Approximate values: calculated results with some random noise added.

In approximate r2SCAN (Ansatz, on VASP's structure), the segregation energy from the bulk associated with the As dopant occupying void site 1, surrounded by 1 Ti, 3 Ge and 4 Si atoms, in the film of amorphous-Ti0.50(Si,Ge)0.50-on-Si0.5Ge0.5 contact sample 14 is about 1.7 eV.
We report the approximate HSE06 segregation energy (from the interior of In0.5Al0.5As) for Sc in place of Al, Ga or In at the interface of In0.5Al0.5As on In0.5Ga0.5As(001) (1.44×10¹⁴ per cm²) as 0.0 eV.
With approximate r2SCAN, the lowest energy found relative to the nearest pair (charge 0, 3.65 Å apart) for substitutional chlorine on the oxygen site complexed with substitutional magnesium on the gallium site in β-Ga2O3 is about 0.2 eV.
The approximate HSE06 data give the migration barrier (along [1 -1 -1]) for oxygen-vacancy-assisted migration of oxygen-site nitrogen in Al5Y3O12 (Ia-3d, garnet, charge state -1) (remark: At the highest saddle the closed shell isn't the lowest electronic state) as 3.47 eV.
